Estimates, from a fitted model

# ML-estimated bulk modulus [GPa]; ML-estimated coefficient of thermal conductivity [W/(m K)]; ML-estimated modulus of rigidity [GPa]; ML-estimated Debye θ [K]; ML-estimated tensile modulus [GPa]
Fe2.5Ni0.5P | 166 6.0 70 410 194
Eu2In3Ir | 67 7.5 30.1 180 78
Mg5Y6Dy | 42.3 11.6 22.8 260 57
HoMo | 95 22.7 33.0 200 87
CrGe6Li3O15 | 99 3.23 48.4 510 123
Mg0.27Fe0.73O | 152 6.3 66 540 169
F3NZn3 | 115 3.02 49.6 430 131
C5Sc6 (#12) | 139 9.9 75 610 186
Ge0.93Sn0.07 | 71 9.6 45.3 340 106
CoPtSb | 165 14.3 48.4 250 133
H4N2OPt3S | 62 5.1 23.9 240 62
Ce4O7S3Zn2 | 108 3.29 47.1 360 125
Ti2CuS5 (Cmcm) | 86 1.74 32.6 350 82
CsRh2S2 | 43.1 5.7 21.7 200 55
Mo2Se9W2Zn | 68 3.69 36.6 250 92
Rb3Li4Nd7O14 (P3121) | 79 1.59 38.8 340 102
O6P2Tl | 41.3 2.05 22.1 290 54
C9Ge2Mo3Ti8 | 211 16.9 145 670 356
Ge4N7SrY | 149 4.39 79 520 202
Nd0.5Sm0.5 | 35.2 9.4 18.1 160 46.0
ErGe3H5 | 50 6.2 31.2 330 76
FeI2O6 | 41.5 2.30 22.7 260 59
H6MnO6Si | 57 1.93 28.4 510 71
Al3C3Co2GeTb | 147 12.3 85 500 210